# Values estimated by a neural network for possibly hypothetical materials (not simulated directly)

Au₄HgY (F4̄3m) was studied in ML-r2SCAN, where its elastic shear modulus equals 33.2 GPa.

Within ML-r²SCAN+U, BaMo₂Ni₄O₁₆P₂ (P4mm) is found to have an elastic shear modulus of 51 GPa.

Within ML-r²SCAN+D4, ReTa2 (P-3m1) is found to have an elastic shear modulus of 118 GPa.

GeHf₂N₄ (R3̄) was studied in ML-r2SCAN, where its elastic shear modulus equals 61 GPa.

Li₂O₄Se (Pmn2₁) was studied in ML-r2SCAN, where its elastic shear modulus equals 21.9 GPa.

CuO₆PbSc₂ (C2/m) was studied in ML-r2SCAN, where its elastic shear modulus equals 51 GPa.

AsHfKSe (P2₁/m) was studied in ML-r2SCAN, where its elastic shear modulus equals 31.7 GPa.

ordered Ta₀.₂Nb₀.₈Mo (P4/mmm) was studied in ML-r2SCAN, where its elastic shear modulus equals 75 GPa.

Al₃Ga₂₀Mg₆Pt₃ (R3̄m) was studied in ML-r2SCAN, where its elastic shear modulus equals 30.0 GPa.

Within ML-r2SCAN, AgCsLa₂S₄ (Cmcm) is found to have an elastic shear modulus of 23.4 GPa.

ScCuAg (P4/nmm) was studied in ML-r2SCAN, where its elastic shear modulus equals 43.0 GPa.

Within ML-r2SCAN, GeO₄Ru (I4₁md) is found to have an elastic shear modulus of 123 GPa.